Compound & Functional & Remark & Electron barrier height [eV] \\
\hline
cubic ZrCoBi(110) contacted by tetragonal Nb₅Ge₃(101) & ML-r²SCAN+rVV10 with HSE06 band edges & this method failed a lab check & 0.50 \\
orthorhombic Rb₂S₃(110) contacted by cubic ZrC(100) & ML-r²SCAN+rVV10 with HSE06 band edges & this method failed a lab check & 1.44 \\
cubic PbSe(100) contacted by tetragonal TaO₂(101) & ML-r²SCAN+rVV10 with HSE06 band edges & this method failed a lab check & -0.70 \\
hexagonal Zr₂N₂S(0001) contacted by hexagonal Tb(0001) & ML-r²SCAN+rVV10 with HSE06 band edges & this method failed a lab check; 4f levels left out & -0.24 \\
Cmmm Ta5B6(010) on R-3m B6P(10-11) & ML-r²SCAN+rVV10 with HSE06 band edges & this method failed a lab check & 1.41 \\
SiO₂(101) (I4̄2d) contacted by orthorhombic CuSe₂(101) & ML-r²SCAN+rVV10 with HSE06 band edges & this method failed a lab check & 3.66 \\
orthorhombic Sb₂S₃(100) contacted by cubic LaNi₂(110) & ML-r²SCAN+rVV10 with HSE06 band edges & this method failed a lab check & 0.49 \\
rhombohedral Y₆WO₁₂(101̄1) contacted by cubic GdSb(100) & ML-r²SCAN+rVV10 with HSE06 band edges & this method failed a lab check; 4f levels left out & 0.47 \\
tetragonal BaSrTi₂O₆(110) [perovskite (100)] contacted by tetragonal FeNi(001) & ML-r²SCAN+rVV10 with HSE06 band edges & this method failed a lab check & 0.31 \\
rhombohedral Sb₂Te₃(0001) contacted by cubic YAg(111) & ML-r²SCAN+rVV10 with HSE06 band edges & this method failed a lab check & -0.05 \\
orthorhombic Ba₂ZnAs₂(010) contacted by cubic HoTl(111) & ML-r²SCAN+rVV10 with HSE06 band edges & this method failed a lab check; 4f levels left out & 0.16 \\
tetragonal CaHCl(001) contacted by tetragonal Zr₃Si(110) & ML-r²SCAN+rVV10 with HSE06 band edges & this method failed a lab check & 0.96 \\
orthorhombic Si₂N₂O(100) contacted by cubic TmMg(110) & ML-r²SCAN+rVV10 with HSE06 band edges & this method failed a lab check; 4f levels left out & 3.11 \\
cubic GaSb(110) contacted by cubic Na(110) & ML-r²SCAN+rVV10 with HSE06 band edges & this method failed a lab check & 0.42 \\
hexagonal WS₂(0001) contacted by cubic CoAl(110) & ML-r²SCAN+rVV10 with HSE06 band edges & this method failed a lab check & 0.68 \\
tetragonal BaSrTi₂O₆(100) [perovskite (110)] contacted by cubic NdTe(100) & ML-r²SCAN+rVV10 with HSE06 band edges & this method failed a lab check; 4f levels left out & 0.04 \\
cubic K₂Pt(111) contacted by tetragonal ZrS(001) & ML-r²SCAN+rVV10 with HSE06 band edges & this method failed a lab check & 0.96 \\
Fm-3m Ir2P(110) on P2/c ScTaO4(110) & ML-r²SCAN+rVV10 with HSE06 band edges & this method failed a lab check & 2.32 \\
tetragonal SnF₄(001) contacted by cubic TiN(100) & ML-r²SCAN+rVV10 with HSE06 band edges & this method failed a lab check & 0.04 \\
monoclinic SrSiO₃(101̄) contacted by hexagonal Lu(0001) & ML-r²SCAN+rVV10 with HSE06 band edges & this method failed a lab check & 1.05 \\
cubic RbI(100) contacted by cubic ScAs(100) & ML-r²SCAN+rVV10 with HSE06 band edges & this method failed a lab check & 2.09 \\
P6/mmm ZrB2(11-20) on F-43m ZnTe(100), fit 2 & ML-r²SCAN+rVV10 with HSE06 band edges & this method failed a lab check & 1.31 \\
tetragonal AlInP₂(100) [zincblende (110)] contacted by orthorhombic TaB(111) & ML-r²SCAN+rVV10 with HSE06 band edges & this method failed a lab check & 0.84 \\
cubic HfPdSn(100) contacted by tetragonal IrO₂(100) & ML-r²SCAN+rVV10 with HSE06 band edges & this method failed a lab check & 0.48 \\
cubic PbS(100) contacted by cubic Al(111) & ML-r²SCAN+rVV10 with HSE06 band edges & this method failed a lab check & -0.22 \\
LiHgP(110) (F4̄3m) contacted by tetragonal ZrAl₃(101) & ML-r²SCAN+rVV10 with HSE06 band edges & this method failed a lab check & -0.16 \\
rhombohedral Ba₃As₂O₈(0001) contacted by orthorhombic ZrSi₂(021) & ML-r²SCAN+rVV10 with HSE06 band edges & this method failed a lab check & 3.37 \\
Pm-3m HoHg(110) on I-42d GaAlS2(101) & ML-r²SCAN+rVV10 with HSE06 band edges & this method failed a lab check; 4f levels left out & 0.89 \\
Im-3m Na(110) on I4/mmm Sr2ZnN2(001) & ML-r²SCAN+rVV10 with HSE06 band edges & this method failed a lab check & 0.41 \\
monoclinic CuNbO₃(110) contacted by monoclinic Ni₃Sn₄(100) & ML-r²SCAN+rVV10 with HSE06 band edges & this method failed a lab check & 0.50 \\
rhombohedral CuFeO₂(011̄2) contacted by cubic Pd(100) & ML-r²SCAN+rVV10 with HSE06 band edges & this method failed a lab check & 0.87 \\
hexagonal CuAlO₂(101̄0) contacted by tetragonal VNi₃(001) & ML-r²SCAN+rVV10 with HSE06 band edges & this method failed a lab check & 1.49 \\